compound  symmetry  case  theory  remark  result
rhombohedral V₄RuRh₄  No. 148  -  ML-DFT (r2SCAN)  -  modulus of elasticity in shear 98 GPa
Cmce FeSi2(010) on I-42d CuInS2(110)  -  -  ML-r2SCAN+rVV10 with HSE06 band edges  -  valence-band edge of FeSi₂ above that of CuInS₂ 0.41 eV
cubic Na₃Re₄O₁₂  No. 204  -  ML-DFT (r2SCAN)  -  predicted band gap 0.00 eV
Ba3AgNb2O9  C2/m  -  ML-hybrid DFT (HSE06)  -  predicted band gap 1.75 eV
BaSi7As10  P1  As on Si's site, in the growth that favours it most  ML-r2SCAN with HSE06 band edges  further charges may be stable  midgap formation energy 0.81 eV
As(011̄2)/α-In₂Se₃ monolayer (tetrahedral In down) junction  -  -  ML-r2SCAN+rVV10  -  unrelaxed W_sep 0.28 J/m2
tetragonal KZr₂(PO₄)₃  No. 140  at T = 300 K  ML-DFT (r2SCAN)  -  monoisotopic lattice thermal conductivity 2.51 W m-1 K-1
tetragonal La₅PdAu₄  No. 123  -  ML-DFT (r2SCAN)  -  free-carrier plasma frequency 4.93 eV
orthorhombic LuTa₂BO₈  No. 36  Ta-on-Lu antisite  ML-DD-RSH-CAM  further charges may be stable  acceptor ionization energy (-/0) 5.78 eV
rhombohedral Pb₄Bi₂Te₇  No. 166  -  ML-DFT (r2SCAN)  -  ε(0) 131
tetragonal Cu₂CdSnSe₄  No. 121  Cd_Cu + Cu_Cd antisite pair, charge: 0  ML-DFT (r2SCAN)  -  antisite pair formation energy (nearby sites) 0.21 eV
rhombohedral Mg₃Pd₃Al  No. 166  -  ML-DFT (r2SCAN)  -  free-carrier plasma frequency 5.75 eV
Sn(100) on IrO2(100) (rutile structure)  -  -  ML-r2SCAN+rVV10  this method failed a lab check  interfacial work of separation 2.37 J/m2
As(0001)/BiOI monolayer junction  -  -  ML-r2SCAN+rVV10 with HSE06 band edges  this method failed a lab check  n-SBH -0.18 eV
rhombohedral Na₂TaVO₆  No. 146  Cr replacing vanadium  ML-hybrid DFT (HSE06)  further charges may be stable  E(0/+) - E_VBM 1.29 eV
TmIn3Se6  P21/m  -  ML-r2SCAN+rVV10  -  effective mass of electrons 0.189 m_0
rhombohedral Ca₃Pd₄(112̄0)  No. 148  -  ML-DFT (r2SCAN)  -  workfunction 3.07 eV
PbHfO3/LaAl0.25Lu0.75O3 on LaScO3(001)  -  -  an ML model of a dielectric-dependent hybrid with spin–orbit coupling  this method failed a lab check  conduction-band edge of LaAl₀.₂₅Lu₀.₇₅O₃ above that of PbHfO₃ 2.82 eV
largely disordered ZnZr gate on amorphous Al₂O₃  -  -  ML-DFT (r2SCAN)  a learned potential made the glass  rigid work of separation 3.12 J/m2
HoFeAl  Amm2  -  ML-DFT (r2SCAN)  -  free-carrier plasma frequency 2.11 eV
MgRh contact on β-Ga₂O₃(001)  -  -  ML-DFT (r2SCAN)  -  areal energy density of the interface -0.71 J/m2
Sb(0001) on Mo-ended MoC(0001) (tungsten carbide structure)  -  -  ML-r2SCAN+rVV10  this method failed a lab check  interfacial work of separation 1.74 J/m2
Li2GaSnO3N  Ama2  -  ML-DFT (r2SCAN)  -  effective mass of electrons 0.35 m_0
trigonal InTi₅N₄  No. 164  -  ML-DFT (r2SCAN)  -  modulus of elasticity in shear 135 GPa